Rough figures, taken from calculations and perturbed at random

When an Al-on-Si substitution next to a N-on-O substitution in zircon-type ZrSiO₄ is calculated with approximate HSE06 hybrid DFT (remark: Al_Si–N_O(+6) has rearranged away from the named sites; Al_Si–N_O(+6) may not be converged; Al_Si–N_O(+4) has rearranged away from the named sites), the charge-state transition level (+6/+4) referenced to the VBM is 0.71 eV.
When a C-on-Si antisite defect next to an interstitial N atom in 4H-SiC is calculated with approximate HSE06 hybrid DFT (remark: C_Si–N_i(-1) can rearrange into a lower defect; C_Si–N_i can rearrange into a lower defect; N_i can rearrange into a lower defect), the E_bind for C_Si× + Nᵢ′ ⇌ (C_Si–Nᵢ)′ (positive = bound) is 1.38 eV.
We ran approximate HSE06 hybrid DFT on an Al-on-Si substitution next to a B-on-Si substitution in sinoite (Si₂N₂O) and found that its E_bind for neutral pair from neutral constituents (positive = bound) is 0.28 eV.
We ran approximate HSE06 hybrid DFT on a Cd-on-Ga substitution next to a F-on-N substitution in GaN and found that its E_bind for p-type limit, EF = Ev (positive = bound) is 1.22 eV.
We ran approximate HSE06 hybrid DFT on an oxygen divacancy in m-ZrO₂ and found that its charge-state transition level (+2/+1) under the CBM is 1.86 eV.
We ran approximate HSE06 hybrid DFT on Ga on Al's site next to Hf on Al's site in theta-Al2O3 [C2/m] and found that its E_bind for n-type limit, EF = Ec (positive = bound) is 0.73 eV.
When Cl on S's site next to interstitial H in 2H-MoS2 [P63/mmc] is calculated with approximate HSE06 hybrid DFT, the charge-state transition level (0/-1) under the CBM is -0.27 eV.
We ran approximate HSE06 hybrid DFT on a Ca-on-Hf substitution next to an In-on-Hf substitution in baddeleyite-type HfO₂ and found that its E_bind for Ca_Hf′′ + In_Hf′ ⇌ (Ca_Hf–In_Hf)′′′ (positive = bound) is -0.27 eV.
When Pd hopping between interstitial positions in BAs [No. 216] (zinc-blende, neutral) is calculated with approximate HSE06 hybrid DFT, the Em (3D) is 0.96 eV.
We ran approximate HSE06 hybrid DFT on an Al-on-Y substitution next to a Ge-on-Y substitution in cubic Y₂O₃ [No. 206] (remark: some electrons of Al_Y–Ge_Y(-3) may be the host's own) and found that its charge-state transition level (-1/-3) referenced to the VBM is 5.28 eV.
When La on Hf's site next to W on Hf's site in HfZrO4 [Pc] (an ordered alloy) is calculated with approximate HSE06 hybrid DFT, the E_bind for neutral pair from neutral constituents (positive = bound) is 2.81 eV.
When P on Si's site next to a vacancy of Si in HfSiO4 [I41/amd] is calculated with approximate HSE06 hybrid DFT (remark: P_Si–v_Si(-5) has rearranged away from the named sites; P_Si–v_Si(-5) may not be converged; P_Si–v_Si can rearrange into a lower defect; some electrons of P_Si(-5) may be the host's own; P_Si(-5) may not be converged; v_Si(-4) may not be converged; v_Si can rearrange into a lower defect), the E_bind for n-type limit, EF = Ec (positive = bound) is -2.88 eV.
When a substitutional Bi impurity next to a substitutional Bi impurity in Ge is calculated with approximate HSE06 hybrid DFT, the E_bind for Bi_Ge• + Bi_Ge• ⇌ (Bi_Ge–Bi_Ge)•• (positive = bound) is -0.31 eV.
When N on O's site next to Ti on Mg's site in MgO [Fm-3m] is calculated with approximate HSE06 hybrid DFT, the charge-state transition level (+2/+1) referenced to the VBM is 0.43 eV.
We ran approximate HSE06 hybrid DFT on a substitutional Au impurity next to a substitutional Bi impurity in Si and found that its E_bind for Au_Si′ + Bi_Si× ⇌ (Au_Si–Bi_Si)′ (positive = bound) is 1.21 eV.
When Li hopping between interstitial positions in BN [No. 216] (zinc-blende, +1 charge state) is calculated with approximate r2SCAN meta-GGA, the Em (3D) is 1.9 eV.